Surrogate-model predictions

Calculations on Cr_int with charge 0 in BN (P63/mmc) (hexagonal) with surrogate r2SCAN yield a migration barrier of 0.28 eV.

With estimated HSE06, we obtain for Sr in place of one In atom next to Ta in place of one In atom in bixbyite In2O3 (remark: shallow levels aren't counted) a thermodynamic charge transition level (+2/+1) from the valence band of 0.06 eV.

With ML-estimated HSE06, we obtain for the Ga_C-V_Si pair in 4H-SiC (P63mc) a binding energy of the 0 complex of 3.53 eV.

With ML-HSE06, we obtain for the I_N-Se_N pair in β-Si3N4 (remark: shallow levels aren't counted) a (-1/-3) level measured from the valence band maximum of 5.73 eV.